Surrogate-model predictions for known or invented materials

With ML-r²SCAN, we obtain for Rb₂SiCl₄F₂ [Pc] a bulk modulus of 12.1 GPa. Calculations on Ge₁₈.₆Ta₁₅.₂O₄₇.₆N₁₈.₅ glass with ML-HSE06 (remark: a learned potential made the glass) yield a predicted gap with tail states of 3.40 eV. With an ML model of a learned potential, we obtain for Al-Si-Ta-Y-O glass (cation ratio Al:Si:Ta:Y = 46:30:18:6) a density of 3.77 g/cm³. Calculations on Cu₅MgP [P4/mmm] with ML-r²SCAN yield a phonon-limited resistivity at 300 K of 8.6 μΩ cm. With ML-r2SCAN+rVV10, we obtain for P63/mmc Tl(10-10) on Fd-3m Ge(110) (remark: this method failed a lab check) a work of separation of 1.16 J/m². Calculations on Nb2Os [Fd-3m] with ML-r²SCAN yield a shear modulus of 91 GPa. With ML-r²SCAN, we obtain for V₃P₂Si₄ (130) [C2] a surface energy of 1.90 J/m². With ML-r2SCAN with hybrid band edges, we obtain for HfZrO₄ on top of 1L MoS₂ (remark: a learned potential made the glass; this method failed a lab check) an electron barrier of 2.06 eV. With ML-HSE06, we obtain for K₄BaBeCd₂H₁₃ [P4/mmm] a predicted band gap of 0.00 eV. Calculations on bilayer Al2Te3 with ML-r2SCAN+rVV10 (remark: this method failed a lab check) yield a work of separation of 0.221 J/m². Calculations on Ba₂NbRuS₆O₂₄ [Pm] with ML-r²SCAN yield a shear modulus of 20.6 GPa. With ML-r²SCAN, we obtain for Ti₄B₂P₃ [Cmce] a shear modulus of 125 GPa. With ML-HSE06, we obtain for a Nd interstitial in LaNdO₃ [Pnma] (remark: further charges may be stable; 4f levels left out) a transition level above valence band (0/-1) of 4.87 eV. Calculations on Zr₆MnZn [Fmmm] with ML-r²SCAN yield a predicted band gap of 0.00 eV. With ML-r2SCAN+rVV10, we obtain for MgSr₂Te₃ [Cc] an electron effective mass of 0.45 electron masses. With ML-HSE06, we obtain for Rb2TlInCl6 [P21/c] a predicted band gap of 3.84 eV. Calculations on TiTaS₃ [P3m1] with ML-r²SCAN yield a plasma frequency of 2.35 eV. Calculations on Hf2Ti6FeP4 [Amm2] with ML-r²SCAN yield a mean linear thermal expansion at 300 K of 8.4 ppm/K. Calculations on the (310) surface of Ga2Se3 [F-43m] (from the bulk band edges) with ML-HSE06 yield an ionization energy of 6.27 eV. Calculations on a Li vacancy in Li₂GaAlSe₄ [I4̄2m] with ML-HSE06 (remark: further charges may be stable) yield a transition level above valence band (0/-1) of 0.60 eV. Calculations on Ru₃SnS₂ (010) [Cmcm] with ML-r2SCAN+rVV10 yield a surface energy of 1.11 J/m². With ML-r2SCAN+rVV10, we obtain for 1L WSSe (Se side down) in contact with Rh(111) a unrelaxed work of separation of 1.23 J/m². Calculations on a neutral Ta vacancy in Ta₃W [Immm] (Ta-rich regime) with ML-r²SCAN yield a formation energy of 3.55 eV. With ML-r²SCAN, we obtain for the (100) surface of Ca2Cu(AsO4)2 [C2/m] (from the bulk band edges) an ionization energy of 6.74 eV.